ML-r2SCAN gives intermetallic CrCo$_{14}$Al (space group Cmmm) a D(E$_{F}$) of 0.77 per eV per atom.

ML-r2SCAN+rVV10 gives intermetallic In$_{3}$GaSn (space group Pm$\bar{3}$m) a D(E$_{F}$) of 0.452 per eV per atom.

ML-r2SCAN+rVV10 gives ErGd$_{3}$Ge$_{2}$Se$_{2}$ (space group P1) a D(E$_{F}$) of 0.110 per eV per atom.

ML-r2SCAN gives the scandium titanium aluminum nitride Sc$_{15}$Ti$_{24}$Al$_{4}$N$_{11}$ (space group Fm$\bar{3}$m) a D(E$_{F}$) of 0.69 per eV per atom.